Surrogate-model predictions

| Compound | Space group | System | Method | Result |
|---|---|---|---|---|
| monoclinic HfO2 | P21/c | Fe_Hf-O_i pair | ML-predicted HSE06 | binding energy of the complex formed via Fe_Hf(-2) + O_i(-2) → Fe_Hf–O_i(-4) -0.48 eV |
| m-ZrO2 | - | Nb_Zr substitutional defect adjacent to Nb at a site normally held by Zr | ML-predicted HSE06 | stabilization energy of the pair in Nb_Zr(0) + Nb_Zr(+1) → Nb_Zr–Nb_Zr(+1) 0.11 eV |
| 4H-SiC | - | Be_C-Cl_i complex | estimated HSE06 | pair binding energy for a Fermi level at mid-gap 2.37 eV |